These calculated values have been blurred a little, so none is exact.

As for a B(C)-N(C) pair in 4H-SiC, the binding energy (positive if they attract) (between neutral defects) with approximate HSE06 comes out at 2.94 eV.
The approximate HSE06 result for the binding energy (positive if they attract) (between neutral defects) of a Br(Te)-V(Cd) pair in zinc-blende CdTe is 1.98 eV.
We consider Mg on Cu's site next to Na on Cu's site in Cu2O (Pn-3m) (remark: the host may rearrange around Mg_Cu–Na_Cu(0)), for which the approximate HSE06 binding energy (positive if they attract) (between neutral defects) is 0.38 eV.
Note that the approximate HSE06 binding energy (positive if they attract) (between neutral defects) for Al on Hf's site next to Sn on Hf's site in monoclinic HfO2 (P21/c) is about 0.24 eV.
Estimated binding energy (positive if they attract) (between neutral defects) for Ge on Si's site next to Se on Si's site in diamond cubic Si (Fd-3m) (approximate HSE06): about 0.1 eV.
Going by approximate HSE06, the binding energy (positive if they attract) (between neutral defects) for Al on Si's site next to B on Si's site in 3C-SiC (F-43m) (remark: Al_Si(0) may not be converged) should be 0.03 eV.
This section concerns an Al(Si)-Cu(i) pair in α-quartz SiO2 (P3221), whose binding energy (positive if they attract) (between neutral defects) in approximate HSE06 is about 6.78 eV.
If approximate HSE06 is used for a Be(Si)-S(C) pair in 4H-SiC, the resulting binding energy (positive if they attract) (between neutral defects) is about 7.36 eV.
Question: For a Li(Al)-Mg(Al) pair in wurtzite AlN, what is the binding energy (positive if they attract) (between neutral defects) in approximate HSE06? Answer: 0.8 eV.
With the approximate HSE06 functional, the binding energy (positive if they attract) (between neutral defects) for a Ca(La)-N(O) pair in rhombohedral LaAlO3 (R-3c) (remark: the host may rearrange around Ca_La–N_O(0)) works out to about 0.67 eV.
Evaluating the binding energy (positive if they attract) (between neutral defects) for a H(i)-O(i) pair in zinc-blende Si0.5Ge0.5 (alloy with ordered site occupancy) with approximate HSE06 gives about 0.87 eV.
Estimated binding energy (positive if they attract) (between neutral defects) for Ga on Ge's site next to Si on Ge's site in diamond-cubic Ge (Fd-3m) (approximate HSE06): about 0.22 eV.
The binding energy (positive if they attract) (between neutral defects) obtained with approximate HSE06 for a S(O)-K(i) pair in α-quartz SiO2 (remark: the host may rearrange around S_O–K_i(0)) is 0.1 eV.
Here the binding energy (positive if they attract) (between neutral defects) for a Mg(B)-N(B) pair in hexagonal BN is given by approximate HSE06 as 2.08 eV.
Turning to a Bi(Si)-In(Si) pair in diamond cubic Si (Fd-3m), the approximate HSE06 binding energy (positive if they attract) (between neutral defects) amounts to 1.52 eV.
